the RbZr₅P₆ (0001) surface in #194 was studied in ML-r²SCAN, where its vacuum work function equals 1.42 eV.
Within ML-HSE06+SOC, the MgS/In₀.₈₁₂₅Ga₀.₁₈₇₅P interface, pseudomorphic on GaP₀.₆₂₅Sb₀.₃₇₅(001) (remark: this method failed a lab check) is found to have a CBM of the second layer relative to the first layer of -0.76 eV.
Within ML-r²SCAN, the (10-10) surface of La2Y2PdRhAu2 in P3m1 is found to have a vacuum work function of 2.87 eV.
a-SiO₂/a-HfO₂ (Tm oxide layer, 10.9×10¹⁴ cations cm⁻²) was studied in ML-r²SCAN (remark: a learned potential made the glass; this method failed a lab check; the HfO2 is largely crystalline), where its threshold voltage shift ΔVth equals -0.244 V.